Approximate values from a learned model for materials that may not exist:

Task: estimate the ML-HSE06+SOC result for an Al₀.₈₇₅In₀.₁₂₅As/GaAs heterostructure on a (001) AlAs₀.₉₃₇₅P₀.₀₆₂₅ substrate (remark: this method failed a lab check).
Answer: electron barrier from In₀.₁₂₅Al₀.₈₇₅As into GaAs -0.14 eV

Task: estimate the ML model of a dielectric-dependent hybrid+SOC result for a CaTiO₃/PbGe₀.₅Ti₀.₅O₃ heterostructure on a (001) NaNbO₃ substrate (remark: this method failed a lab check).
Answer: electron barrier from CaTiO₃ into PbTi₀.₅Ge₀.₅O₃ 0.37 eV

Q: What does ML-DFT-r2SCAN give for the Zn₂InSi₃(210) surface (Ima2, no. 46)?
A: The specific surface energy is 0.73 J/m².

Q: What does ML-r2SCAN+rVV10 give for AlPO₄(101̄2) with a Ta(110) overlayer (remark: this method failed a lab check)?
A: The work of separation is 1.47 J/m².

Q: What does ML-r2SCAN+rVV10 give for the Ca₂GeS₄(100) surface (Pnma, no. 62)?
A: The specific surface energy is 0.66 J/m².

Q: What does ML-r2SCAN+rVV10 with HSE06 band edges give for R-3 La4Ti3O12(0001) on F-43m AlAs(110)?
A: The hole barrier from La₄Ti₃O₁₂ into AlAs is -3.05 eV.

Q: What does ML-DFT-r2SCAN give for ZrW₂N₄ (P3̄m1, no. 164)?
A: The ΔHf is -0.80 eV per atom.

Q: What does ML-r2SCAN+rVV10 give for ScIn₂CF₃ (C2/m, no. 12)?
A: The ΔHf is -2.21 eV per atom.

Q: What does ML-DFT-r2SCAN give for the Ba₃H₂Si₂O₆(022̄1) surface (P3, no. 143)?
A: The VBM depth below vacuum is 4.82 eV.

Task: estimate the ML-DFT-r2SCAN result for the TaInAu₆(001) surface (I4/mmm, no. 139).
Answer: H adsorption energy (r2SCAN) 0.10 eV

Task: estimate the ML-r2SCAN+rVV10 result for Ag2HgSiTe4 (I-42m) (remark: without LO-TO splitting).
Answer: highest optical phonon frequency at Γ 351 cm-1

Task: estimate the ML-DFT-r2SCAN result for a film of RuSn on amorphous HfO₂, with 2 O/nm² at the interface (remark: a learned potential made the glass; this method failed a lab check).
Answer: effective work function (EWF) 4.76 eV